Every entry in this file is a machine-learned estimate of what the listed functional would return, not a calculated or measured result. Some random noise has been added.

According to ML-estimated r2SCAN, the relaxed film-substrate work of separation for NiAl(110) on MgF2(100) (rutile structure) with 8.6 S atoms per square nanometre trapped beneath the film (remark: not checked against measurements) equals 0.2 J/m².
Applied to La(111) on Hf-ended HfB2(0001) (aluminium diboride structure) with B at a dose of 6.5e14 cm^-2 trapped beneath the film (remark: not checked against measurements), ML-estimated r2SCAN gives the relaxed separation work (lower of the values for leaving the impurity on the film or on the substrate) as about 3.5 J/m2.
The ML-estimated r2SCAN+rVV10 value of the relaxed film-substrate work of separation for Bi(0001) in contact with WO3(-101) (monoclinic tungsten trioxide structure) across an interface containing an amount of C equivalent to 1.83 ML (remark: this method failed a lab check: a work of adhesion's change between two substrates) is about 0.5 J/m2.
This section concerns NiAl(110) on Y-ended aluminium diboride-type YB2(11-21) with N at an areal density of 9.1 nm^-2 where the two meet (remark: this method has passed no lab check, and failed one on pairs that react), whose relaxed work of separation (cost per unit area of detaching the film, with the impurity on the more favourable face) in ML-estimated r2SCAN+rVV10 is 1.0 J/m2.
This section concerns the TiN(001)/β-YF3-type YF3(010) boundary decorated with 9.9e14 H atoms per square centimetre (remark: this method failed a lab check: a work of adhesion's change between two substrates), whose film-substrate work of separation (including relaxation, with the impurity remaining on the surface where it is more stable) in ML-estimated r2SCAN+rVV10 is 0.5 J/m².
The ML-estimated r2SCAN+rVV10 result for the impurity-modified work of separation of Bi(0001) deposited over 6.5 Cl atoms per square nanometre on Ta-ended 211 MAX-type Ta2AlC(0001) (remark: this method has passed no lab check, and failed one on pairs that react) is about 0.3 J/m².
